| formula | space group | method | result |
|---|---|---|---|
| CePd2B | P6222 | ML-DFT-r2SCAN | heat of formation -0.63 eV/atom |
| FePtSb2Te2 | P21 | ML-DFT-HSE06 | estimated bandgap 0.70 eV |